Learned estimates of DFT results for possibly hypothetical materials

Ti6CO(11-22) surface (space group P-31c, trigonal) by ML-r2SCAN => surface energy 2.23 J/m2
monolayer InSe on HfN(100) by ML-r²SCAN+rVV10 => unrelaxed work of separation W_sep 2.21 J/m2